Estimates, from a fitted model

# ML-estimated bandgap [eV]; ML-estimated thermal conductivity [W/(m K)]; ML-estimated Young's modulus [GPa]
Bi5Fe4O13Br 2.05 2.16 86
MoNb2MnBa2O10 1.81 1.58 159
La2.25Nd0.75SiAgSe7 2.02 0.63 74
Ca2H24C40 2.12 5.0 18.4
Tl2In3AgS0.3Se5.7 1.46 0.360 33.8
SnCu2ZnSeS3 1.43 3.00 74
NiS2Cl2O2 2.42 2.67 31.9
ZrNa2Br6 3.50 0.77 17.3